Estimates, from a fitted model

For each compound: ML-estimated fundamental band gap [eV]; ML-estimated room-temperature thermal conductivity [W/(m K)]
In1 S6 Tm3 | 2.29 1.80
S2 Se2 Si1 Sr2 | 3.23 1.01
Zn3H6C7BrN11 | 4.77 1.86
Br1 N1 Pd1 | 1.49 9.5
Zn0.14Hg0.86S | 1.23 0.77
Ag2 Mo1 Nd2 O7 | 2.61 1.08
Al1 Au1 S2 | 2.88 3.53
Cs2Ag0.97Cu0.03ScBr6 | 3.34 0.398
Cs1 Cu3 Se5 Sr2 | 0.87 0.66
LiGd3Se5 | 1.77 1.12
CsPbI1.04Br1.96 | 2.22 0.258
Cd1 In1 Pr1 Se4 | 1.83 0.95
Cd4 Eu1 Fe3 Gd2 O13 | 2.38 3.18
Lu2.85Bi0.15NbO7 | 3.52 1.10
La0.85V2Ag3B0.15O8 | 2.49 0.93
Zn0.15Ba1.85CrTaSe6 | 0.83 0.57